Estimated by a model fitted to DFT

- Fd-3m Bi2Ru2O7(100) on I4/mcm Ir3Si(001): ML-predicted r2SCAN+rVV10 ideal work of separation 2.2 J/m²
- CaCd2Sb2 (0001) with a WC (10-10) overlayer: ML-predicted r2SCAN+rVV10 (remark: this method failed a lab check: work of separation) ideal work of separation 1.3 J/m²